Learned estimates of DFT results for materials that may not exist (not first-principles results):

Formula	Space group	System	Method	Remark	Result
monoclinic BKO2	P2_1/c	-	ML-r2SCAN	-	predicted band gap 4.9 eV
monoclinic Al2CuGa2Ge8Li3N16	Pm	-	ML-r2SCAN	-	shear modulus 103 GPa
Li3GaAs2	Ibam	Ce on Li's site	ML-HSE06	further charges may be stable	transition level above valence band (+1/0) 1.1 eV
triclinic C7H10N2O2	P-1	-	ML-r2SCAN	-	formation energy -0.3 eV per atom